Approximate values from a learned model for known or invented materials (not calculations).

Within ML-r2SCAN, TaSc₂KTe₂(01-12) surface (P-3m1) is found to have a surface formation energy of 0.38 J/m². the Al₀.₅₆₂₅Ga₀.₄₃₇₅As₀.₃₁₂₅Sb₀.₆₈₇₅/InAs₀.₄₃₇₅P₀.₅₆₂₅ interface, coherently strained to (001)-oriented InP was studied in ML-HSE06 + SOC (remark: this method failed a lab check), where its band offset CBM(InAs₀.₄₃₇₅P₀.₅₆₂₅) − CBM(Al₀.₅₆₂₅Ga₀.₄₃₇₅As₀.₃₁₂₅Sb₀.₆₈₇₅) equals -0.93 eV. R-3m LiPb(10-11) on Fm-3m Mg2Sn(111) was studied in ML-r2SCAN+rVV10 with HSE06 band edges (remark: this method failed a lab check), where its Ec − EF at the interface equals 0.01 eV. Within ML-r2SCAN, Au₆Ru₆Mo₂GaIn (P-6m2) is found to have a K0 of 184 GPa. Within ML-r2SCAN, quasi-harmonic to first order, BaRa3Y4Sc4Se16 (Pnma) is found to have a mean linear thermal expansion coefficient at 300 K from r2SCAN of 13.0 ×10⁻⁶ K⁻¹. Within ML-r2SCAN, Na4Hf3Ti9N16 (Pm) is found to have a shear modulus μ of 124 GPa. SrNaAsO₄ (Pnma) was studied in ML-r2SCAN, where its electron effective mass equals 0.47 m_0. NaBr (100) [Fm-3m] grown on K₂Se₃ (100) [Cmc2₁], fit 2 was studied in ML-r2SCAN+rVV10 with HSE06 band edges, where its band offset VBM(NaBr) − VBM(K₂Se₃) equals -1.76 eV. Within ML-r2SCAN, CuGa₄ZnMg₄La₂ (R-3m) is found to have a shear modulus μ of 41.0 GPa. Within ML-r2SCAN, AlRh₂Yb₂ (P-1) is found to have a ħω_p of 2.05 eV. Cd₅Zr₄Hf₂Sr₁₀N₁₈ (P3m1) was studied in ML-r2SCAN, where its formation enthalpy equals -1.09 eV per atom. amorphous SiO2/HfO2 with an oxide layer of 75% Sr and 25% Al was studied in ML-r2SCAN (remark: a learned potential made the glass; this method failed a lab check; the HfO2 is largely crystalline), where its Vt shift equals -0.889 V. Within ML-r2SCAN with HSE06's shift, amorphous Zr₀.₆₈Pb₀.₃₂O₁.₆₈ (remark: a learned potential made the glass; this method failed a lab check) is found to have a predicted optical band gap (Tauc) of 3.61 eV. Within ML-r2SCAN, largely disordered Pb3W on amorphous SiO2 (remark: a learned potential made the glass) is found to have an unrelaxed W_sep of 0.17 J/m². Cu₂Mo₃O₁₂ (C2/c) was studied in ML-r2SCAN, where its electron effective mass equals 7.3 m_0. Within ML-r2SCAN with HSE06 band edges, a NiAl contact on InGaP₂ (110) (remark: this method failed a lab check) is found to have an Ec − EF at the interface of 0.75 eV.